GaPt4RuSc2 [P-3m1] by ML-DFT-r2SCAN → elastic constant (C33) 284 GPa
Au4Ba2GeSi3 [P-4m2] by ML-DFT-r2SCAN → elastic constant (C33) 123 GPa
ZrSc6Sb6 [P6/mmm] by ML-DFT-r2SCAN → elastic constant (C33) 139 GPa
Rh4YZn3 [R-3m] by ML-DFT-r2SCAN → elastic constant (C33) 254 GPa
Al4CoPt2 [R-3m] by ML-DFT-r2SCAN → elastic constant (C33) 293 GPa
Ca2Cu5Mn3S10 [Pnma] by ML-r2SCAN+rVV10 → elastic constant (C33) 100 GPa
Co5Cu3Ga2Ni2Sb3 [P21/m] by ML-DFT-r2SCAN → elastic constant (C33) 223 GPa
BaGa2Y2 [P4/mbm] by ML-DFT-r2SCAN → elastic constant (C33) 70 GPa
AuNi6Zn2 [C2/m] by ML-DFT-r2SCAN → elastic constant (C33) 272 GPa
In3IrLa13MgY [I41md] by ML-r2SCAN+rVV10 → elastic constant (C33) 57 GPa
MoRu4Sn3 [I4/mmm] by ML-DFT-r2SCAN → elastic constant (C33) 317 GPa
BaGePd2Sb [I4mm] by ML-DFT-r2SCAN → elastic constant (C33) 88 GPa
Cr8Li3MnTe16 [R3m] by ML-DFT-r2SCAN → elastic constant (C33) 72 GPa
MgAu6Al5 [Cmmm] by ML-DFT-r2SCAN → elastic constant (C33) 143 GPa
Ca3O9Y4 [R3] by ML-DFT-r2SCAN → elastic constant (C33) 202 GPa
CuPtSn2 [Cmcm] by ML-DFT-r2SCAN → elastic constant (C33) 173 GPa